Estimated by a model fitted to DFT

surrogate r²SCAN+rVV10 predicts that the TiO(201)/SrHCl(001) interface (remark: this method failed a lab check: work of separation) has a work of separation of 0.46 J/m².
surrogate r²SCAN+rVV10 gives the ZnSnP$_2$(110)/CoF$_2$(100) interface a work of separation of 0.62 J/m².
surrogate r²SCAN+rVV10 gives the ThP(100)/NiSb$_2$(101) interface a work of separation of 1.4 J/m².
surrogate r²SCAN+rVV10 predicts that I41/amd ScVO4(100) on P3121 Te(10-10) has a work of separation of 0.32 J/m².
surrogate r²SCAN+rVV10 predicts that the Li(111)/Mo$_2$GaC(0001) interface has a work of separation of 2.57 J/m².
surrogate r²SCAN+rVV10 predicts that Fm-3m Ac(111) on I41/amd ZrSiO4(100) (remark: this method failed a lab check: work of separation) has a work of separation of 1.42 J/m².
surrogate r²SCAN+rVV10 predicts that the Cu(110)/Nb$_3$Sn(110) interface has a work of separation of 4 J/m².
surrogate r²SCAN+rVV10 gives the Pt(111)/Ni$_3$N(11-21) interface a work of separation of 3.84 J/m².
surrogate r²SCAN+rVV10 predicts that the bcc W(100)/Be(10-10) interface has a work of separation of 4.69 J/m².
surrogate r²SCAN+rVV10 gives the Ir$_2$P(110)/NdSe(100) interface a work of separation of 2.37 J/m².
surrogate r²SCAN+rVV10 gives the Fe(110)/Y$_2$BiO$_2$(103) interface a work of separation of 2.21 J/m².
surrogate r²SCAN+rVV10 gives the Fe$_2$B(001)/PdCu$_3$(100) interface a work of separation of 4.37 J/m².